A machine-learned model estimated all of the following values to approximate the stated functional; they are not calculations or measurements. Some random noise has been added.

The short answer is that the surrogate DFT-r2SCAN relaxed work of separation for the In(101)/BaF$_2$(111) (fluorite structure) junction incorporating F at an areal density of 10.6 nm^-2 (remark: not checked against measurements) is 0.62 J/m².
Our surrogate DFT-r2SCAN estimate of the film-substrate work of separation (including relaxation, with the impurity remaining on the surface where it is more stable) for the Os(0001)/ZrO2-terminated BaZrO$_3$(001) (cubic perovskite structure) junction incorporating Cl at an areal density of 12.3 nm^-2 (remark: not checked against measurements) is about 0.2 J/m².
Property: interfacial work of separation (both surfaces relaxed, impurity retained by the one that binds it more strongly); system: Fe(110) on HfC(001) (rock salt structure) with Cl at a dose of 5.3e14 cm^-2 where the two meet (remark: this method has passed no lab check, and failed one on pairs that react); surrogate r2SCAN+rVV10 value: 0.6 J/m².
In this work, the interfacial work of separation (both surfaces relaxed, impurity retained by the one that binds it more strongly) for Ti-terminated Ti$_2$AlC(0001) (211 MAX structure) coated with TiN(001), with S at a coverage of 0.45 ML at the boundary (remark: not checked against measurements) at the surrogate DFT-r2SCAN level is 1.2 J/m².
If surrogate DFT-r2SCAN is used for an overlayer of Ag(111) on Si$_2$N$_2$O(010) (sinoite structure) with H at an areal density of 11.6 nm^-2 at the buried interface (remark: not checked against measurements), the resulting relaxed adhesion energy (work per area to split the interface, minimized over which surface keeps the impurity) is 0.1 J/m².
In this work, the relaxed separation work (lower of the values for leaving the impurity on the film or on the substrate) for Ag(001) on Ti-terminated Ti$_5$Si$_3$(0001) (Mn5Si3 structure) with C impurities at 1.0e15 cm⁻² where the two meet (remark: this method has passed no lab check, and failed one on pairs that react) at the surrogate r2SCAN+rVV10 level is 1.2 J/m².
Evaluating the relaxed work of separation for the Ag(001)/TaSi$_2$(0001) (C40 structure) stack with a sheet density of 5.1e14 S atoms per cm² between the layers (remark: this method has passed no lab check, and failed one on pairs that react) with surrogate r2SCAN+rVV10 gives 0.94 J/m².
